Surrogate-model predictions

Formula & Method & Remark & Ideal work of separation [J/m2] \\
\hline
Cs(100) (Im-3m)/BeO(10-10) (P6$_3$mc) interface & ML-r²SCAN+rVV10 & this method failed a lab check: work of separation & 0.46 \\